compound, symmetry, method, estimated band gap [eV]
Li₂Hg₂Ti₃CoP₄, P4̄2m, ML-DFT (r2SCAN), 0.00